{"compound": "KLiBeO₂", "space_group": "C2/c", "system": "C(O)", "method": "ML-HSE06", "remark": "further charges may be stable", "transition level above valence band (0/-1) [eV]": 3.97}
{"compound": "Cu3TaTe4", "space_group": "P-43m", "system": "Ti on Ta's site", "method": "ML-DD-RSH-CAM", "remark": "further charges may be stable", "transition level above valence band (0/-1) [eV]": 0.14}
{"compound": "SrY₂Si₃O₁₀", "space_group": "P1̄", "system": "Nb(Si)", "method": "ML-r2SCAN with HSE06 band edges", "remark": "further charges may be stable", "transition level above valence band (0/-1) [eV]": 5.42}
{"compound": "PbZrO3", "space_group": "Pnma", "system": "Zr vacancy", "method": "ML-r2SCAN with HSE06 band edges", "remark": "further charges may be stable", "transition level above valence band (0/-1) [eV]": 0.59}
{"compound": "sulfur(IV) oxide", "space_group": "R3̄m", "system": "N(S)", "method": "ML-HSE06", "remark": "further charges may be stable", "transition level above valence band (0/-1) [eV]": 2.32}
{"compound": "dipotassium disulfide", "space_group": "P6̄2m", "system": "Sr(K)", "method": "ML-HSE06", "remark": "further charges may be stable", "transition level above valence band (0/-1) [eV]": 2.58}
{"compound": "CH₁₀KFN₂O₆P₂", "space_group": "Cmcm", "system": "Pm(K)", "method": "ML-DD-RSH-CAM", "remark": "further charges may be stable; 4f levels left out", "transition level above valence band (0/-1) [eV]": 8.50}
{"compound": "Ag2HgSiSe3S", "space_group": "P-1", "system": "S on Hg's site", "method": "ML-HSE06", "remark": "further charges may be stable", "transition level above valence band (0/-1) [eV]": 0.81}